Learned estimates of DFT results for known or invented materials (not calculations):

Q: What does ML-r2SCAN+rVV10 give for Cmcm ZrSi(001) on Fm-3m PbS(100) (remark: this method failed a lab check)?
A: The work of separation is 1.31 J/m².

Q: What does ML-r2SCAN meta-GGA give for Y<sub>9</sub>Ga<sub>9</sub>Co<sub>2</sub>Ir (C2/m, #12)?
A: The plasma frequency is 1.92 eV.

Q: What does ML-HSE06 with spin–orbit coupling give for In0.75Al0.25As/In0.0625Al0.3125Ga0.625Sb on GaSb(001) (remark: this method failed a lab check)?
A: The electron barrier from the first layer into the second is 0.86 eV.

Q: What does ML-r2SCAN meta-GGA give for NdNiSi (P2<sub>1</sub>/c, #14)?
A: The plasma frequency is 2.10 eV.

Task: estimate the ML-HSE06 hybrid DFT result for Sn on In's site in MgIn2SnAs4 (I-42m) (remark: further charges may be stable).
Answer: transition level above valence band (+1/0) 0.92 eV

Q: What does ML-r2SCAN meta-GGA give for amorphous SiO2/HfO2 with an oxide layer of 75% Te and 25% Ba (remark: a learned potential made the glass; this method failed a lab check; the HfO2 is largely crystalline)?
A: The threshold shift is -0.987 V.

Q: What does ML-r2SCAN meta-GGA give for calcium pyroarsenate(011) (P2<sub>1</sub>, #4)?
A: The surface energy is 0.67 J/m2.

Task: estimate the ML-r2SCAN+U result for the H_O + O_H antisite pair in Fe<sub>2</sub>(HAsO<sub>3</sub>)<sub>3</sub> (P6<sub>3</sub>/m, #176) (charge: 0).
Answer: energy to exchange two nearby atoms 2.04 eV

Task: estimate the ML-r2SCAN meta-GGA result for Sc<sub>2</sub>TiB<sub>5</sub> (Cmcm, #63).
Answer: estimated band gap 0.00 eV

Task: estimate the ML-r2SCAN meta-GGA result for the neutral germanium vacancy in TmCrGe (P-6m2, #187) (Ge-rich).
Answer: formation energy 3.29 eV

Task: estimate the ML-r2SCAN meta-GGA result for the (20-1) surface of Sm2PdGa2 (C2/m).
Answer: surface energy 0.88 J/m2

Q: What does ML-r2SCAN with HSE06 band edges give for OsO<sub>2</sub> in contact with 6H-SiC (000-1) (remark: this method failed a lab check)?
A: The electron barrier is 1.48 eV.

Task: estimate the ML-r2SCAN meta-GGA result for the C2 Cl1 N2 Ni1 Rb1 (102) surface (I4/mmm).
Answer: surface energy 0.28 J/m2

Task: estimate the ML-HSE06 with spin–orbit coupling result for GaAs0.75P0.25/In0.375Ga0.625As0.25P0.75 on GaAs(001) (remark: this method failed a lab check).
Answer: electron barrier from the first layer into the second -0.05 eV

Task: estimate the ML-r2SCAN on a learned potential's paths result for V<sub>O</sub> migration in LaSmO<sub>3</sub> (Pnma, #62) (ion charge: -2, path: the easiest).
Answer: migration barrier 0.39 eV

Q: What does ML-r2SCAN+rVV10 give for Sr6OTe3S2 (C2/m)?
A: The formation energy is -2.27 eV/atom.

Q: What does ML-r2SCAN+rVV10 give for SrGe glass (atomic ratio Sr:Ge = 12:88) (remark: a learned potential made the glass)?
A: The Young's modulus is 66 GPa.

Q: What does ML-r2SCAN meta-GGA give for Sc<sub>5</sub>GaC<sub>2</sub>(101) (Immm, #71)?
A: The surface energy is 1.50 J/m2.

Q: What does ML-r2SCAN+rVV10 with HSE06 band edges give for Ru (0001) bonded to Si<sub>2</sub>N<sub>2</sub>O (010) (sinoite type)?
A: The electron barrier is 4.25 eV.

Task: estimate the ML-r2SCAN meta-GGA result for K<sub>6</sub>CaHg<sub>4</sub>Se<sub>4</sub>(211) (P-43m, #215).
Answer: surface energy 0.28 J/m2

Task: estimate the ML-r2SCAN+rVV10 result for GeAsTeSe glass (atomic ratio Ge:As:Te:Se = 38:12:43:7) (remark: a learned potential made the glass).
Answer: Young's modulus 25.8 GPa

Q: What does ML-r2SCAN meta-GGA give for V3MnGa2C2 (P3m1)?
A: The estimated band gap is 0.00 eV.

Task: estimate the ML-r2SCAN meta-GGA result for Pr<sub>3</sub>ScCd<sub>2</sub>Si<sub>3</sub> (C2/m, #12).
Answer: shear modulus 43.8 GPa

Q: What does ML-HSE06 hybrid DFT give for magnesium-site scandium in Mg<sub>2</sub>Sn<sub>2</sub>As<sub>3</sub>P (C2, #5) (remark: further charges may be stable)?
A: The transition level above valence band (+1/0) is 1.49 eV.

Q: What does ML-r2SCAN meta-GGA give for the P_Ni + Ni_P antisite pair in Y<sub>2</sub>Ni<sub>4</sub>ZnP<sub>3</sub> (P-4m2, #115) (charge: 0)?
A: The energy to exchange two nearby atoms is 1.97 eV.

Q: What does ML-r2SCAN meta-GGA give for a neutral O vacancy in CsSr15MgAl7Nb8O48 (R3m) (O-rich)?
A: The formation energy is 0.30 eV.

Task: estimate the ML-r2SCAN+rVV10 result for ScSbS<sub>4</sub>(011) (P-1, #2) (from the bulk band edges).
Answer: ionization potential 6.39 eV

Q: What does ML-r2SCAN meta-GGA give for La<sub>2</sub>P<sub>3</sub>N<sub>7</sub>(201) (P-42<sub>1</sub>m, #113)?
A: The surface energy is 1.58 J/m2.

Task: estimate the ML-HSE06 hybrid DFT result for NaCaHgAs (F-43m, #216).
Answer: estimated band gap 0.66 eV

Q: What does ML-r2SCAN meta-GGA give for Be<sub>6</sub>Co<sub>8</sub>CuNi<sub>9</sub>Ir<sub>2</sub>Pt<sub>2</sub>(001) (P4/nmm, #129)?
A: The work function is 4.97 eV.

Task: estimate the ML-r2SCAN+rVV10 result for K<sub>2</sub>Rb<sub>2</sub>EuGe<sub>2</sub>Se<sub>6</sub> (P-1, #2).
Answer: hole mass 35 m_e

Q: What does ML-r2SCAN meta-GGA give for amorphous Si84B16 oxynitride with 71% N (remark: a learned potential made the glass)?
A: The static dielectric constant is 6.88.